Values estimated by a neural network.

At the ML-r2SCAN+rVV10 with HSE06 band edges level, GaF3 (0001) [R-3c] covered by Mo2GaC (0001) [P6_3/mmc] (remark: this method failed a lab check) shows an electron injection barrier of 1.6 eV.
At the ML-r2SCAN, quasi-harmonic to first order level, Mg2RhH5 (P4/nmm) shows an average linear CTE at 300 K (r2SCAN) of 19 10⁻⁶/K.
At the ML-DFT-PBEsol level, PtTiZn(150) surface (Cmcm) shows a WF of 4.2 eV.
According to ML-r2SCAN+rVV10, the interface between Ga (010) and rock salt-type SrO (110) (remark: this method failed a lab check) has an interface separation energy of 1.5 J m⁻².
At the ML-DFT-HSE06 level, Al2BiF7Pb (P1) shows a predicted band gap of 2.9 eV.
At the ML-r2SCAN+rVV10 level, amorphous Ge34Sb17Se49 (remark: a learned potential made the glass) shows a per-atom formation energy of -0.1 eV per atom.
At the ML-DD-RSH-CAM level, Cd-site Er (Er_Cd) in CdHg2S4Zn (I-42m) (remark: further charges may be stable; 4f levels left out) shows a (+/0) defect level above the top of the valence band of 1.7 eV.
According to ML-DFT-HSE06, AsCoTi (F-43m) has an optical permittivity ε_opt of 16.
At the ML-r2SCAN+rVV10 level, Mn2TeSe3 (Pm) shows a modulus of rigidity (G) of 16 GPa.
According to ML-r2SCAN+rVV10, F2Sr(111) surface (Fm-3m) has a surface energy γ of 0.5 J m⁻².
According to an ML model of a dielectric-dependent hybrid with spin–orbit coupling, the LaxBi1−xScO3 (x = 0.5)–LaInO3 heterointerface, coherently strained to (001)-oriented PrScO3 (remark: this method failed a lab check) has a CBO (LaInO3 relative to La0.5Bi0.5ScO3) of 0.5 eV.
At the ML-DFT-r2SCAN level, BaI2O6(001) surface (P2_1) shows a VBM depth below vacuum of 6.6 eV.